{"compound": "BaCa2LaPt", "space_group": "P4/mmm", "method": "ML-r2SCAN", "ω_p,min [eV]": 2.25}
{"compound": "hexagonal magnesium palladium gallium silicide Mg4Pd2GaSi", "space_group": "P-6m2, No. 187", "method": "ML-r2SCAN", "ω_p,min [eV]": 1.66}